A fitted model's guesses for real and hypothetical materials (not calculations):

[ML-r²SCAN] V7Rh (I4/mmm): shear elastic modulus = 65 GPa
[ML-r²SCAN] V₂NiRu (P4/mmm): shear elastic modulus = 91 GPa